Machine-learning estimates, not calculations

Crystal	Theory	Remark	Ideal work of separation [J m-2]
AlSb(110) (F-43m)/AlTaO4(010) (Pbcn) junction	ML-r²SCAN+rVV10	-	0.74
TiB2(0001) (P6/mmm)/YPt2(111) (Fd-3m) junction	ML-r²SCAN+rVV10	-	5.27
Zr3Te(101) (I-4)/Dy(0001) (P63/mmc) junction	ML-r²SCAN+rVV10	-	2.28
Bi(0001) on PtCoO2(11−20) (delafossite structure)	ML-r²SCAN+rVV10	this method has passed no lab check, and failed one on pairs that react	1.2
WB2(10-12) (P63/mmc)/TaS2(0001) (P63/mmc) junction	ML-r²SCAN+rVV10	-	1.46
Au(110) (Fm-3m)/ZnCr2O4(100) (Fd-3m) junction	ML-r²SCAN+rVV10	this method failed a lab check: work of separation	1.38
Ti2N(110) (P42/mnm)/GaN(10-10) (P63mc) junction	ML-r²SCAN+rVV10	this method failed a lab check: work of separation	3.02
Fd-3m ScNi2(100) on P42/nmc Nb4O5(100)	ML-r²SCAN+rVV10	-	4.2
Ta2C(01-11) (P-3m1)/ScSe(100) (Fm-3m) junction	ML-r²SCAN+rVV10	-	1.64
R-3m NaLuS2(0001) on P-3m1 SnSe2(0001)	ML-r²SCAN+rVV10	-	0.39
NbP(103) (I41md)/Ag2F(01-11) (P-3m1) junction	ML-r²SCAN+rVV10	-	1.51
Pm-3m TmIn3(111) on R-3m B13C2(0001)	ML-r²SCAN+rVV10	-	2.7
Ti5Si3(10-10) (P63/mcm)/LaRu2(100) (Fd-3m) junction	ML-r²SCAN+rVV10	-	3.99
Sb(0001) on a Ni2B(112) (CuAl2 structure) substrate	ML-r²SCAN+rVV10	this method has passed no lab check, and failed one on pairs that react	1.95
La(111) (Fm-3m)/Li2CeP2(10-11) (P-3m1) junction	ML-r²SCAN+rVV10	this method failed a lab check: work of separation	1.9
HfTe2(0001) (P-3m1)/MoS2(0001) (R3m) junction	ML-r²SCAN+rVV10	this method failed a lab check: work of separation	0.3
FePd(101) (P4/mmm)/Ho(10-11) (P63/mmc) junction	ML-r²SCAN+rVV10	-	3.34
Fm-3m CeO2(111) on Fm-3m Xe(111)	ML-r²SCAN+rVV10	-	0.17
Ce(001) on a KCl(001) (rock salt structure) substrate	ML-r²SCAN+rVV10	this method failed a lab check: a work of adhesion's change between two substrates	0.38
Fm-3m ZrN(100) on P4/nmm Ba2OTe(001)	ML-r²SCAN+rVV10	this method failed a lab check: work of separation	0.6
P63/mmc Zr3Al3C5(0001) on Fd-3m MgCu2(111)	ML-r²SCAN+rVV10	-	3
I-42d CuBSe2(101) on R3c BiAlO3(11-20)	ML-r²SCAN+rVV10	-	1.1
CsS(101) (Immm)/Li2Se(110) (Fm-3m) junction	ML-r²SCAN+rVV10	-	0.4
Fm-3m GeTe(110) on I-4 ZnAl2Te4(100)	ML-r²SCAN+rVV10	-	0.26
Pt(100) (Fm-3m)/AlO2H(100) (Pnma) junction	ML-r²SCAN+rVV10	this method failed a lab check: work of separation	0.53
Fm-3m Ag(111) on Fd-3m LaRu2(111)	ML-r²SCAN+rVV10	-	1.96
Na2Se(111) (Fm-3m)/Li3Sb(111) (Fm-3m) junction	ML-r²SCAN+rVV10	-	0.68
W(110) on a Ca-terminated CaZrO3(010) (orthorhombic perovskite structure) substrate	ML-r²SCAN+rVV10	this method failed a lab check: a work of adhesion's change between two substrates	1.49
W(100) (Im-3m)/Ag2SiS3(001) (P21/c) junction	ML-r²SCAN+rVV10	this method failed a lab check: work of separation	2.43
W(110) on a LiAlO2(100) (γ-LiAlO2 structure) substrate	ML-r²SCAN+rVV10	this method failed a lab check: a work of adhesion's change between two substrates	1.15
Nb3Pt(111) (Pm-3n)/PtSe2(0001) (P-3m1) junction	ML-r²SCAN+rVV10	-	2.78
P213 PdGa(111) on P63/mmc YSF(0001)	ML-r²SCAN+rVV10	this method failed a lab check: work of separation	0.64